Task: estimate the ML-HSE result for CoRa<sub>2</sub>PO<sub>6</sub> (space group I4/mmm).
Answer: estimated band-gap energy 2.35 eV